Estimates, from a fitted model

# ML-estimated fundamental band gap [electronvolts]; ML-estimated modulus of rigidity [GPa]; ML-estimated volume per atom [Å³]; ML-estimated enthalpy of formation [eV/atom]
H7.6C9NF0.4 (P-1) 2.17 5.3 9.80 0.02
Ga0.8In0.2P 2.24 49 21.3 -0.48
Ce2K6Te7 1.58 10 39.3 -1.39
BaNb0.92As0.08O2N 1.99 71 14.60 -2.49
Cs2ZnSi0.3Ge2.7S8 3.32 12 27.5 -0.91
KLuO6Te2 (Pnma, orthorhombic) 3.86 22 16.92 -2.04
TaCu2.55Ni0.45Se4 1.97 21 21.7 -0.54
Rb2Te0.4O0.6 2.04 7.6 35.1 -1.20
Ag2ZnSnS3.6Se0.4 1.83 18 23.1 -0.48
Sc0.45Al0.55N 4.12 100 11.21 -1.82
Ca0.48Mn0.52SiN2 3.26 90 11.54 -1.27
In8S1.25Te13.75 (C2/c, monoclinic) 0.98 13 33.3 -0.36
Te0.7Os0.3O2 1.49 31 14.05 -1.08
NaSnAuSe3 1.65 9 26.8 -0.53
In8As6.3Sb0.7P 0.42 28 28.0 -0.28
Na8SbSn2 0.51 12 29.3 -0.33